Crystal & Space group & Case & Method & Remark & Result \\
\hline
La2BeO4 & Pnma & at 300 K & ML-DFT (r2SCAN) & - & isotope-pure lattice thermal conductivity (LTC) 2.12 W/(m K) \\
PdZn19Ge20N40 & P1 & neutral nitrogen vacancy (VN), N-rich conditions & ML-DFT (r2SCAN) & - & formation energy E_f 0.87 eV \\
ZrN & Fm-3m & (110) surface & ML-RPBE & - & RPBE adsorption energy of OH -1.76 eV \\
Ba2Ge2Te5 & Pna21 & - & ML-hybrid DFT (HSE06) & - & predicted energy band gap 1.36 eV \\
Zr8Fe2Rh & C2/m & neutral iron vacancy (VFe), Fe-rich conditions & ML-DFT (r2SCAN) & - & formation energy E_f 1.37 eV \\
ordered Sn0.25Ge0.5Si0.25 & I-42d & - & ML-DFT (r2SCAN) & - & optical permittivity ε_opt 16.3 \\
BaCu2Se2 & P-3m1 & - & ML-DFT (r2SCAN) & - & hole effective mass m_h* 0.63 m_e \\
a-Ge9.7Ti8.7Al8.4Ta6.7O66.4 & - & - & ML-r2SCAN+rVV10 & a learned potential made the glass & per-atom formation energy -2.73 eV atom⁻¹ \\
CuSc2O4 & Imma & (001) surface & ML-r2SCAN+U+rVV10 & - & surface energy 1.40 J/m2 \\
C6H6BBrO2 & P-1 & (1-10) surface & ML-DFT (r2SCAN) & - & VBM depth below vacuum 6.00 eV \\
Li2Te (110) [Fm-3m] on top of SnSe (010) [Cmcm], lattice match 2 & - & - & ML-r2SCAN+rVV10 with HSE06 band edges & - & valence band offset (Li2Te relative to SnSe) -0.89 eV \\
K2MnCr2Se6 & C2/m & - & ML-r2SCAN+rVV10 & - & hole effective mass m_h* 1.36 m_e \\
amorphous Fe64Na26K6P4 oxide & - & - & ML-r2SCAN+rVV10 & a learned potential made the glass & gravimetric density 4.06 g/cm³ \\
Ba2PtAg4Ga3 & Pbca & - & ML-DFT (r2SCAN) & - & ΔH_f -0.37 eV atom⁻¹ \\
Cs2Te3 & Cmc21 & - & ML-r2SCAN and r2SCAN+rVV10 & - & optical permittivity ε_opt 7.19 \\
amorphous Te73La22Si5 oxide & - & - & ML-r2SCAN+rVV10 & a learned potential made the glass & per-atom formation energy -1.76 eV atom⁻¹ \\
Sr6Sn2PbF24 & P-1 & - & ML-DFT (r2SCAN) & - & average electron effective mass 1.44 m_e \\
Re & Im-3m & dilute Rh solute & ML-DFT (r2SCAN) & - & E_sol relative to the pure solute element -0.15 eV \\
Ta2Se–1L HfSe2 interface & - & - & ML-r2SCAN+rVV10 with HSE06 band edges & this method failed a lab check & Schottky barrier to the conduction band 0.18 eV \\
Ca2(BO3)Cl & P321 & Cl vacancy & ML-hybrid DFT (HSE06) & further charges may be stable & acceptor level (0/−1) above E_v 5.53 eV \\
FrTl4Al5Ge5O20 & P-4 & - & ML-hybrid DFT (HSE06) & without LO-TO splitting & highest optical phonon frequency at Γ 986 cm^-1 \\
SrSc2B4CO12 & Cmcm & - & ML-DFT (r2SCAN) & - & predicted energy band gap 4.77 eV \\
SrCuP & P63/mmc & (11-20) surface & ML-DFT (r2SCAN) & - & surface energy 0.94 J/m2 \\
ZrF4 (zirconium(IV) fluoride) & I-43m & neutral zirconium vacancy (VZr), Zr-rich conditions & ML-r2SCAN+rVV10 & - & formation energy E_f 16.49 eV \\
O-terminated diamond (110) with a PtTe overlayer & - & - & ML-r2SCAN with HSE06 band edges & this method failed a lab check & Schottky barrier to the conduction band 3.46 eV \\
CaSeO4 & Cmcm & - & ML-DFT (r2SCAN) & - & ε_∞ (r2SCAN) 2.75 \\
PtP2 (110) [Pa-3] on top of AlAs (110) [F-43m] & - & - & ML-r2SCAN+rVV10 with HSE06 band edges & - & valence band offset (PtP2 relative to AlAs) 0.26 eV \\
Li2Mn5S7 & Pmm2 & - & ML-DFT (r2SCAN) & - & elastic shear modulus 13.2 GPa \\
Si (100) with a Nb3Ga overlayer & - & - & ML-DFT (r2SCAN) & - & interfacial energy γ 0.33 J/m2 \\
a-Si23.8Sc7.3Ti3.5O65.5 & - & - & an ML model of a learned potential & - & specific mass 2.50 g/cm³ \\
GeS (001) [Pnma] on top of InTaO4 (110) [P2/c] & - & - & ML-r2SCAN+rVV10 with HSE06 band edges & - & valence band offset (GeS relative to InTaO4) 3.21 eV \\
LiNH2SO3 & Pca21 & - & ML-hybrid DFT (HSE06) & - & optical permittivity ε_opt 2.23 \\